Estimates for ideal, clean interfaces

compound; functional; remark; work of separation [J/m²]
film of Ta4AlC3(0001) (P6_3/mmc) on LaCuO3(11-20) (R-3c); surrogate r2SCAN+rVV10; -; 5.35
film of Tc(0001) (P6_3/mmc) on MgB9N(10-11) (R-3m); surrogate r2SCAN+rVV10; this method failed a lab check: work of separation; 4.04
Pt(001)/anti-anatase-structured Mo2N(101); surrogate r2SCAN+rVV10; this method has passed no lab check, and failed one on pairs that react; 4.01
Rh(001)/ilmenite-structured MgTiO3(0001); surrogate r2SCAN+rVV10; this method failed a lab check: a work of adhesion's change between two substrates; 1.27